Properties predicted by machine learning (not simulated directly)

ML-r2SCAN+rVV10 with HSE06 band edges run on Cm InGa3N4(010) [wurtzite (11-20)] on P-3m1 Ag2SrS2(0001), fit 3 finished: valence offset (film less substrate) = 0.1 eV
ML-r2SCAN meta-GGA run on LaMg2NbN4 (space group Pmn21) finished: static dielectric constant = 14
ML-RPBE run on HfSi (space group Pnma), (001) surface finished: adsorption energy of H by RPBE = -0.1 eV
ML-r2SCAN meta-GGA run on NiUO₄(010) surface (space group Imma, #74), from the bulk band edges finished: ionization potential = 6.8 eV
ML-HSE06 + spin-orbit coupling run on interface of AlₓGa₁₋ₓSb (x = 0.6875) with AlAs₁₋ₓSbₓ (x = 0.5), (001) orientation, at the in-plane lattice constant of GaAs₀.₂₅Sb₀.₇₅ (remark: this method failed a lab check) finished: hole barrier from the first layer into the second = 0.5 eV
ML-r2SCAN+rVV10 run on ZnPbCl₄ (space group C2/c, #15) finished: estimated band gap = 4.2 eV
ML-r2SCAN meta-GGA run on Ba₉Ca₁₇MnO₂₇ (space group R3m, #160) finished: estimated band gap = 2.1 eV
ML-r2SCAN meta-GGA run on Zr₄NbAl₁₀NiPd (space group P4/mcc, #124) finished: bulk modulus = 126 GPa
ML-r2SCAN with HSE06 band edges run on BaAl₂Ti₂O₈ (space group C2/c, #15), interstitial Ti (Tiᵢ), under the most favorable growth conditions for the defect (remark: further charges may be stable) finished: formation energy with Fermi level in mid gap = -0.7 eV
ML-r2SCAN+rVV10 run on NaCl(100) [Fm3̄m] deposited on CuInSe₂(101) [I4̄2d] (remark: this method failed a lab check) finished: work of separation = 0.2 J/m²
ML-HSE06 + spin-orbit coupling run on Al0.8125Ga0.1875As/In0.3125Al0.6875As0.5625Sb0.4375 on GaAs(001) (remark: this method failed a lab check) finished: electron barrier from the first layer into the second = -0.1 eV
ML-r2SCAN meta-GGA run on Ti₃AlGa₃Ag₃Rh₁₈ (space group Pmm2, #25) finished: bulk modulus = 217 GPa
ML-r2SCAN+rVV10 run on Nb₃Ta₂Ge₃C(112) surface (space group P4/mmm, #123) finished: work function = 4.2 eV
ML-r2SCAN with HSE06 band edges run on YTe/diamond(110) stack (remark: this method failed a lab check) finished: electron barrier = 4.1 eV
ML-r2SCAN with HSE06's shift run on non-crystalline (SiO2)0.562(ZnO)0.357(Al2O3)0.081 (remark: a learned potential made the glass; this method failed a lab check) finished: estimated Tauc gap = 4.6 eV
ML-r2SCAN+rVV10 with HSE06 band edges run on monolayer ZrS3 on TaSe2 (remark: this method failed a lab check) finished: electron barrier = 0.9 eV
ML-r2SCAN+rVV10 with HSE06 band edges run on Ba₂Bi₂O₅(100) [P2₁/c]/Y₂GeO₅(201̄) [C2/c] heterointerface finished: valence offset (film less substrate) = 1.6 eV
ML-r2SCAN with HSE06 band edges run on TiAl on GaN(0001) (remark: this method failed a lab check) finished: electron barrier = 0.5 eV
ML-r2SCAN meta-GGA run on HfRh₃/AlSb(001) stack finished: interface energy = 0.1 J/m²
ML-r2SCAN+U+rVV10 run on Ag₂Cu₃F₈ (space group P1̄, #2) finished: formation energy = -1.6 eV/atom
an ML model of a dielectric-dependent hybrid + spin-orbit coupling run on interface of KNbO₃ with SrₓPb₁₋ₓHfO₃ (x = 0.5), (001) orientation, at the in-plane lattice constant of SrSnO₃ (remark: this method failed a lab check) finished: hole barrier from the first layer into the second = -0.7 eV
ML-r2SCAN+rVV10 run on tin strontium oxynitride glass (Sn₀.₉₄Sr₀.₀₆O₀.₉₉N₀.₆₃₃) (remark: a learned potential made the glass) finished: formation energy = -1.1 eV/atom
ML-r2SCAN meta-GGA run on OBeSe(101̄1) surface (space group P6₃/mmc, #194) finished: work function = 5.5 eV
ML-r2SCAN meta-GGA run on LiHoTe₂ (space group R3̄m, #166) finished: electronic permittivity by r2SCAN = 7.5
ML-HSE06 hybrid DFT run on Ba₂LaVO₆ (space group Fm3̄m, #225), neutral O vacancy (Vac_O), O-rich conditions finished: formation energy = 3.6 eV
ML-TASK run on SiB2S3 (space group Im-3) finished: estimated band gap = 1.4 eV
ML-r2SCAN+rVV10 with HSE06 band edges run on IrO₂(110)–single-layer ZrNCl interface (remark: this method failed a lab check) finished: electron barrier = 1.2 eV
an ML model of a dielectric-dependent hybrid + spin-orbit coupling run on interface of CaSnO₃ with LaAlO₃, (001) orientation, at the in-plane lattice constant of K₀.₅Ag₀.₅NbO₃ (remark: this method failed a lab check) finished: electron barrier from the first layer into the second = 1.2 eV
ML-r2SCAN+rVV10 run on La(0001) [P6₃/mmc] deposited on BiS₂(101̄) [C2/m] (remark: this method failed a lab check) finished: work of separation = 3.4 J/m²
ML-r2SCAN meta-GGA run on Y₁₂SnSi₄S₂₈ (space group P1, #1) finished: electronic permittivity by r2SCAN = 6.5
ML-r2SCAN+rVV10 run on Rb₂Sr₂SeS₂ (space group C2/m, #12) finished: estimated band gap = 2.6 eV
ML-r2SCAN meta-GGA run on Nb₈Ti₃As₁₂ (space group R3̄m, #166) finished: estimated band gap = 0.0 eV